Estimates, from a fitted model

Each compound, then its ML-estimated energy gap [eV]
YP3Cd3 = 1.08
CaAl1.2Ga0.8S4 = 4.18
ZnS0.98Se0.02 = 3.58
FeTe0.4W0.6O3 = 1.78
Sr1.4Ba0.6MgWO6 = 3.55
Zr3In0.18Y2.82O10.5 = 4.85
BaTi0.92Sn0.08O3 (space group P4mm) = 3.24
Yb0.998Dy0.002VO4 = 3.81
Rb2SnBr0.66Cl5.34 = 3.87
Sb2ZnTe4 = 0.56
K0.1Na0.9AsSe2 = 1.88
GaAs0.55P0.45 (space group F-43m) = 1.95
NdCsGeS4 = 3.29
Pb2RbCl5 = 4.35
SrScAgSe3 = 1.77
V2Eu3Se8 = 0.73
Bi2ZnNa2Se5 = 1.15
ZnDy2Ge2S6O = 2.70
Mg2ZnS3 = 4.31
Cu1.96Zn0.99Ge0.056Sn0.224Si0.74Se4 = 1.70
TaIn2S2Se2 = 0.92
AlP2Se3 = 1.92
CeK2Cl6 = 2.97
Ba0.8Sr3.2Ti3O10 = 3.36